Estimates, from a fitted model

# ML-estimated highest optical phonon frequency [meV]; ML-estimated average atomic volume [Å³]
RbP3O8: 160 14.2
Nd2MoO6: 110 14.0
BaBi2Si3O10: 130 14.4
Sr7Cu5Te3O21: 90 12.5
Hg4Cl7: 41 28
Sc4Sb3S: 34 23
SeF6: 100 14.8
Al2TeO6: 110 9.5
CaIr0.09Pt0.91O3: 82 11.4
Cs2Te0.9W3Se0.1O12: 130 16.1
Nb1.92Sb0.08O5: 120 14.0
Al0.1Cu1.9O: 82 12.8
Rb2Be2Te3O12: 130 14.0
V0.93Mo0.07O2: 100 10.6
CdSiP1.9As0.1: 62 21
SbSnBr: 22 31